| Formula | Space group | Functional | Unscreened plasma frequency [eV] |
|---|---|---|---|
| tetragonal Nb$_{2}$CoAl | No. 99 | ML-r²SCAN | 3.88 |
| tetragonal Re$_{2}$Cu$_{3}$InGe$_{4}$ | No. 115 | ML-r²SCAN | 2.96 |
| orthorhombic Ba$_{2}$Sr$_{6}$In | No. 38 | ML-r²SCAN | 1.35 |
| cubic MnGa$_{3}$Co$_{4}$Ru$_{9}$ | No. 223 | ML-r²SCAN | 3.56 |